Read every value below as a machine-learned estimate of what the stated method would give, not as a calculation or measurement. Some random noise has been added.

The neutral complex binding energy for the Bi-on-Si substitution and substitutional F on the Si site side by side in SiGe, ordered as zinc blende (the real alloy is random), according to ML-HSE06, is about 0.7 eV.
In this work, the pairwise binding energy for one Sc atom in place of a host Ge atom and an extra Au atom between lattice sites in adjacent positions in the SiGe, ordered as zinc blende (the real alloy is random) lattice (remark: all defects neutral) at the ML-HSE06 level is 2.85 eV.
Applied to a defect pair in SiGe with a single Sr atom replacing Ge next to substitutional vanadium on the Ge site, ML-HSE06 gives the association energy (energy released on pairing, with all species neutral) as 1.82 eV.
In ML-HSE06, the complex binding energy (sum of the two neutral formation energies minus that of the neutral pair) associated with Mg on the Ge sublattice adjacent to Zn on the Ge sublattice in SiGe, ordered as zinc blende (the real alloy is random) is about 1.0 eV.
Modelling germanium containing interstitial Na attached to a vacancy decorated with four Te on adjacent substitutional sites with ML-HSE06, one finds that the interstitial trapping energy (energy before capture minus energy after, neutral charge states throughout) is 1.1 eV.
The table lists the ML-HSE06 total association energy (energy released when the vacancy and all dopants come together, all species neutral) for the Sb3InV complex in Ge as 5.2 eV.
The entry for one Co atom in an interstitial position added to a vacant site bordered by three Te in substitutional positions in germanium records the ML-HSE06 trapping energy (energy released when the neutral cluster binds one more neutral interstitial) as 2.0 eV.
Within the ML-HSE06 approximation, the binding energy (neutral pair relative to its separate neutral parts, positive if bound) for substitutional Nb on the Si site next to Co at a site normally held by Si in SiGe takes the value about 1.3 eV.
For reference, the ML-HSE06 pair binding energy for the Se-on-Ge substitution and the Ni interstitial side by side in SiGe, ordered as zinc blende (the real alloy is random) (remark: all defects neutral) is 0.76 eV.
The table lists the ML-HSE06 pair binding strength (energy by which the neutral pair lies below its separate neutral constituents) for a single Mn interstitial in the first coordination shell of a single Ag atom replacing Ge in SiGe (F-43m) as 1.98 eV.
For the interstitial-to-cluster binding energy for interstitial Pt trapped by the vacancy-centred S2V cluster in Si (Fd-3m) (remark: all defects neutral), the ML-HSE06 value is about 3.0 eV.
For the Ta_i defect trapped by a vacancy whose nearest neighbours include one C in germanium, we find the ML-HSE06 interstitial binding energy (relative to the existing neutral cluster and a distant neutral interstitial, positive if bound) to be about 4.80 eV.
We report the ML-HSE06 neutral-pair binding energy (positive when the pair is more stable than its separate neutral parts) for one Ni atom in an interstitial position immediately neighbouring Sb at a site normally held by Si in SiGe as 0.29 eV.
